A fitted model's guesses (not simulated directly)

- AlAs(001)–MoRh3 interface: ML-r2SCAN with HSE06 band edges (remark: this method failed a lab check) n-type SBH 1.0 eV
- 6H-SiC(000-1)–Ta5B6 interface: ML-r2SCAN with HSE06 band edges (remark: this method failed a lab check) n-type SBH 0.8 eV
- β-Ga2O3(-201)–Sc5Si3 interface: ML-r2SCAN with HSE06 band edges (remark: this method failed a lab check) n-type SBH -0.3 eV
- Si(110)–CoGa3 interface: ML-r2SCAN with HSE06 band edges (remark: this method failed a lab check) n-type SBH 0.6 eV
- AlN(0001)–Ru2Si interface: ML-r2SCAN with HSE06 band edges (remark: this method failed a lab check) n-type SBH 2.6 eV
- Mo3Os on InGaAs2(001): ML-r2SCAN with HSE06 band edges (remark: this method failed a lab check) n-type SBH 0.0 eV
- Ta2AlC on InAlAs2(110): ML-r2SCAN with HSE06 band edges (remark: this method failed a lab check) n-type SBH 0.2 eV
- β-Ga2O3(100)–Ti2Pd3 interface: ML-r2SCAN with HSE06 band edges (remark: this method failed a lab check) n-type SBH 0.2 eV
- AlN(000-1)–Ta5Si3 interface: ML-r2SCAN with HSE06 band edges (remark: this method failed a lab check) n-type SBH 2.4 eV
- O-terminated diamond(111)–Ca5Au2 interface: ML-r2SCAN with HSE06 band edges (remark: this method failed a lab check) n-type SBH 4.2 eV
- SiGe(100)–V2Ga5 interface: ML-r2SCAN with HSE06 band edges (remark: this method failed a lab check) n-type SBH 0.7 eV
- InAlAs2(110)–TiCu2Al interface: ML-r2SCAN with HSE06 band edges (remark: this method failed a lab check) n-type SBH 0.3 eV
- c-BN(001)–TaB interface: ML-r2SCAN with HSE06 band edges (remark: this method failed a lab check) n-type SBH 2.9 eV
- Si(111)–NbRh interface, with La segregated at the interface: ML-r2SCAN with HSE06 band edges (remark: this method failed a lab check) n-type SBH 0.4 eV
- CdTe(001)–Ca3Au interface: ML-r2SCAN with HSE06 band edges (remark: this method failed a lab check) n-type SBH -0.3 eV
- AlGaN2(000-1)–PdGe interface: ML-r2SCAN with HSE06 band edges (remark: this method failed a lab check) n-type SBH 2.4 eV